Approximate values from a learned model for materials that may not exist (not simulated directly):

Formula	Theory	Remark	Form. energy [eV atom⁻¹]
a-SiO2-Y2O3-La2O3 (molar ratio 64.9:28.4:6.8)	ML-r2SCAN meta-GGA	a learned potential made the glass	-3.4
a-Si–As–Te (28 at.% Si, 18 at.% As and 54 at.% Te)	ML-r2SCAN+D3	a learned potential made the glass	0.0
a-Ge–Si–Te–Se (35 at.% Ge, 14 at.% Si, 9 at.% Te and 42 at.% Se)	ML-r2SCAN+D3	a learned potential made the glass	-0.1
a-As–Te–S (24 at.% As, 67 at.% Te and 9 at.% S)	ML-r2SCAN+D3	a learned potential made the glass	0.1
amorphous Sb93Ti7 oxynitride with 12% N	ML-r2SCAN meta-GGA	a learned potential made the glass	-1.6
amorphous Si44Al29Y27 oxide	ML-r2SCAN meta-GGA	a learned potential made the glass	-3.2
a-Si-Ti-O-N (cation ratio Si:Ti = 78:22, N/(N+O) = 0.38)	ML-r2SCAN meta-GGA	a learned potential made the glass	-2.1
amorphous Sb79La21 oxynitride with 18% N	ML-r2SCAN meta-GGA	a learned potential made the glass	-1.8
amorphous aluminum scandium oxide (Sc/(Al+Sc) = 0.27)	ML-r2SCAN meta-GGA	a learned potential made the glass	-3.3
a-Ga–Ge–Te (7 at.% Ga, 29 at.% Ge and 64 at.% Te)	ML-r2SCAN+D3	a learned potential made the glass	0.0
amorphous Sb37Se63	ML-r2SCAN+D3	a learned potential made the glass	-0.2
a-La2O3-SiO2-Y2O3 (molar ratio 48.1:47.3:4.6)	ML-r2SCAN meta-GGA	a learned potential made the glass	-3.5